Surrogate-model predictions

{"compound": "beta-silicon nitride", "system": "Al-O pair (Al_{Si}–Oᵢ)", "method": "surrogate HSE", "pairing energy (> 0 is attractive) for Al_{Si}⁰ + Oᵢ⁰ ⇌ (Al_{Si}–Oᵢ)⁰ [eV]": 0.73}
{"compound": "tetragonal SrTiO3", "space_group": "I4/mcm", "system": "Cl on O's site next to W on Ti's site", "method": "surrogate HSE", "pairing energy (> 0 is attractive) for Fermi level at the conduction band minimum [eV]": -0.07}